A fitted model's guesses (not first-principles results)

With ML-r2SCAN, we obtain for Co41Fe41P18 amorphous alloy (at.%) (remark: a learned potential made the glass) a ΔE_f of -0.1 eV atom⁻¹.

With ML-r²SCAN+rVV10, we obtain for amorphous Sn81Ta10Nb9 oxide (remark: a learned potential made the glass) a ΔE_f of -2.0 eV atom⁻¹.

Calculations on a-(Ta2O5)0.333(PbO)0.667 with ML-r²SCAN+rVV10 (remark: a learned potential made the glass) yield a ΔE_f of -2.4 eV atom⁻¹.

With ML-r2SCAN, we obtain for Ni66Ti18Mg10Zr6 amorphous alloy (at.%) (remark: a learned potential made the glass) a ΔE_f of -0.2 eV atom⁻¹.

Calculations on amorphous Zr33Te32Sn22Ir13 oxide with ML-r²SCAN+rVV10 (remark: a learned potential made the glass) yield a ΔE_f of -2.2 eV atom⁻¹.

Calculations on a-Al0.77Lu0.23O0.6N0.6 with ML-r²SCAN+rVV10 (remark: a learned potential made the glass) yield a ΔE_f of -2.3 eV atom⁻¹.

With ML-r²SCAN+rVV10, we obtain for a-(Y2O3)0.695(HfO2)0.305 (remark: a learned potential made the glass) a ΔE_f of -3.8 eV atom⁻¹.

Calculations on Fe57Ni18B20C5 amorphous alloy (at.%) with ML-r2SCAN (remark: a learned potential made the glass) yield a ΔE_f of 0.0 eV atom⁻¹.

With ML-r2SCAN, we obtain for amorphous Ni44Co28N19B9 (remark: a learned potential made the glass) a ΔE_f of 0.1 eV atom⁻¹.

Calculations on Ta51Mg29Ni20 amorphous alloy (at.%) with ML-r2SCAN (remark: a learned potential made the glass) yield a ΔE_f of 0.1 eV atom⁻¹.

Calculations on Zr46Cu22Ni15Si17 amorphous alloy (at.%) with ML-r2SCAN (remark: a learned potential made the glass) yield a ΔE_f of -0.4 eV atom⁻¹.

With ML-r²SCAN+rVV10, we obtain for a-Co20Ta19C30H31 (at.%, density 1.835 g/cm³) (remark: a learned potential made the glass) a ΔE_f of 0.1 eV atom⁻¹.